Output of a DFT surrogate for possibly hypothetical materials:

crystal, symmetry, functional, effective LO phonon energy ħω_LO [meV]
ZnBa3O4, No. 65, ML-r²SCAN, 46
K6MgSe4, P63mc, ML-r²SCAN+rVV10 and r²SCAN, 23
ZrSmCa3PO4F10, No. 2, ML-r²SCAN, 54
SrCs4Te2Se2O13, No. 1, ML-r²SCAN, 29